Properties predicted by machine learning for known or invented materials

Sc3ZrC2Te2 (#156)
functional: ML-r²SCAN
unscreened plasma frequency: 3.00 eV

Rh (rhodium) (#225), single phosphorus impurity atom
functional: ML-r²SCAN
solution enthalpy referenced to the pure solute element: -0.63 eV

Mg2ZnO3 (#164), F incorporated on the O sublattice
functional: ML-HSE06
remark: further charges may be stable
(0/+1) defect level above the top of the valence band: 4.96 eV

PtSe2 monolayer on a TiN(110) electrode
functional: ML-r2SCAN+rVV10 with HSE06 band edges
remark: this method failed a lab check
electron Schottky barrier: 0.80 eV

V5Ga5Au8 (#60)
functional: ML-r²SCAN
unscreened plasma frequency: 2.25 eV

Ag2ZnSiTe4 (#121), Ag vacancy
functional: ML-DD-RSH-CAM
remark: further charges may be stable
(-1/0) defect level above the top of the valence band: 0.04 eV

Ca2InAlS5 (#36)
functional: ML-r²SCAN
predicted band gap: 2.58 eV

Mg6In3GaCu15Te3 (#11)
functional: ML-r²SCAN
formation energy per atom: -0.20 eV atom⁻¹